Machine-learning estimates, not calculations

monoclinic hafnium(IV) oxide, substitutional Lu on the Hf site neighboring substitutional B on the Hf site by ML-estimated HSE06 (remark: shallow levels aren't counted) => (2−/3−) level relative to the valence band maximum 5.5 eV
theta-Al2O3 (C2/m), Mo on Al's site next to Zn on Al's site by ML-predicted HSE06 (remark: shallow levels aren't counted) => (+/0) level relative to the valence band maximum 2.47 eV
MgO (Fm-3m), Ga on O's site next to Sn on Mg's site by estimated HSE06 => E_bind (energy cost of separating the pair) for Ga_O^× + Sn_Mg^•• → (Ga_O-Sn_Mg)^•• 1.02 eV
wurtzite AlN (P63mc), Li on Al's site next to a vacancy of Al by ML-estimated HSE06 => E_bind (energy cost of separating the pair) for Li_Al^× + V_Al^× → (Li_Al-V_Al)^× 1.26 eV
bixbyite diindium trioxide (Ia-3, No. 206), migration of the Ru interstitial, triply positive by ML-estimated HSE06 => migration barrier 1.71 eV
cuprite red copper oxide (Pn-3m, No. 224), migration of the Si interstitial, doubly positive by estimated r²SCAN => migration barrier 0.76 eV
2H-moly disulfide, interstitial H atom neighboring substitutional Ga on the Mo site by surrogate HSE06 => E_bind (energy cost of separating the pair) for Ga_Mo′′ + H_i^• → (Ga_Mo-H_i)′ 1.37 eV
ZB gallium monoarsenide, As interstitial neighboring substitutional Li on the Ga site by ML-predicted HSE06 => E_bind (energy cost of separating the pair) for Li_Ga′ + As_i^•• → (Li_Ga-As_i)^• 2.02 eV
sphalerite-type cadmium(II) telluride, substitutional Br on the Te site neighboring substitutional Br on the Te site by surrogate HSE06 (remark: shallow levels aren't counted) => (2+/0) level relative to the valence band maximum 1.46 eV
zinc blende aluminium arsenide (F-43m, No. 216), migration of the F_As–V_As pair, triply positive by ML-estimated r²SCAN => migration barrier 2.34 eV
beta-trisilicon tetranitride (P63/m, No. 176), interstitial Na atom neighboring substitutional Ge on the Si site by ML-HSE06 => E_bind (energy cost of separating the pair) for Ge_Si^× + Na_i^• → (Ge_Si-Na_i)^• 0.1 eV
cubic indium monophosphide (F-43m, No. 216), interstitial Cu atom neighboring an In-site vacancy by surrogate HSE06 (remark: shallow levels aren't counted) => (−/2−) level relative to the valence band maximum 0.62 eV
monoclinic ZrO2 (P21/c), Ge on Zr's site next to W on Zr's site by ML-HSE06 => E_bind (energy cost of separating the pair) for neutral defects 0.2 eV
α-quartz silicon(IV) oxide, substitutional P on the Si site neighboring substitutional Li on the Si site by ML-HSE06 => E_bind (energy cost of separating the pair) for Li_Si′′ + P_Si^• → (Li_Si-P_Si)′ 2.68 eV
zinc-blende GaP (F-43m), Ti on Ga's site next to a vacancy of Ga by surrogate HSE06 (remark: shallow levels aren't counted) => (2−/3−) level relative to the valence band maximum 1.86 eV
indium gallium zinc oxide (InGaZnO4) (P2/m, No. 10), substitutional Ti on the In site neighboring substitutional S on the O site, an ordered alloy by ML-predicted HSE06 => E_bind (energy cost of separating the pair) for n-type limit, EF = Ec -0.05 eV
YOF (R-3m), Ru migration by the interstitial mechanism, rhombohedral, charge 0 by surrogate HSE06 => migration barrier 1.56 eV
wurtzite gallium mononitride, interstitial Cu atom neighboring substitutional Li on the Ga site by surrogate HSE06 => E_bind (energy cost of separating the pair) for Li_Ga′ + Cu_i^•• → (Li_Ga-Cu_i)^• 2.89 eV
α-quartz germanium(IV) oxide (P3121, No. 152), substitutional Ba on the Ge site neighboring substitutional Al on the Ge site by ML-HSE06 => E_bind (energy cost of separating the pair) for Al_Ge^× + Ba_Ge^•• → (Al_Ge-Ba_Ge)^•• 1.53 eV
SiC (F-43m), I migration by the vacancy mechanism, 3C, on C's site, paired with a vacancy of C, charge -1 by ML-r²SCAN => migration barrier 4.99 eV
CuAu-I ordered InGaAs2 (P-4m2), Be on Ga's site next to interstitial Cr, an ordered alloy by surrogate HSE06 (remark: shallow levels aren't counted) => (+/0) level relative to the valence band maximum 0.45 eV
hexagonal lanthanum sesquioxide (P-3m1, No. 164), migration of the Co interstitial, doubly positive by ML-predicted r²SCAN => migration barrier 1 eV
Ge (Fd-3m), Ta migration by the interstitial mechanism, diamond-cubic, charge +2 by ML-predicted r²SCAN => migration barrier 1.64 eV
cubic Y2O3 (Ia-3), Se on O's site next to interstitial N by estimated HSE06 (remark: shallow levels aren't counted) => (2−/3−) level relative to the valence band maximum 4.33 eV
ZnS (F-43m), Al migration by the interstitial mechanism, zinc-blende, charge +1 by ML-HSE06 => migration barrier 1.04 eV
hafnium zirconate (HfZrO4) (Pc, No. 7), O-on-Hf antisite neighboring substitutional As on the Hf site, an ordered alloy by estimated HSE06 => E_bind (energy cost of separating the pair) for EF = Ev + Eg/2 0.74 eV
2H-tungsten(IV) sulfide (P63/mmc, No. 194), interstitial Na atom neighboring substitutional Mg on the W site by ML-predicted HSE06 (remark: shallow levels aren't counted) => (0/−) level relative to the valence band maximum 0.15 eV
anatase titanium(IV) oxide (I41/amd, No. 141), migration of the F interstitial, singly positive by estimated HSE06 => migration barrier 2.02 eV
zinc-blende SiGe (F-43m), Au on Ge's site next to interstitial Be, an ordered alloy by ML-estimated HSE06 (remark: shallow levels aren't counted) => (+/0) level relative to the valence band maximum 0.26 eV
carbon (C) (Fd-3m, No. 227), interstitial Cu atom neighboring a C vacancy by estimated HSE06 => E_bind (energy cost of separating the pair) for n-type limit, EF = Ec 6.2 eV
bixbyite scandium sesquioxide (Ia-3, No. 206), migration of the F interstitial, singly positive by surrogate HSE06 => migration barrier 2.57 eV
wurtzite zinc monoxide (P63mc, No. 186), substitutional P on the Zn site neighboring substitutional F on the O site by ML-estimated HSE06 => E_bind (energy cost of separating the pair) for neutral defects -0.26 eV